# A fitted model's guesses for known or invented materials

Crystal; Symmetry; Theory; Atomisation energy per atom [eV/atom]
In2CdZn4; No. 65; ML-r2SCAN meta-GGA; 1.67
Sc3Ru3GeAs2; P-62m; ML-r2SCAN meta-GGA; 5.50
RbCr5S8; Pmmn; ML-r2SCAN meta-GGA; 4.15
BaLa2O2F4; No. 15; ML-r2SCAN meta-GGA; 6.19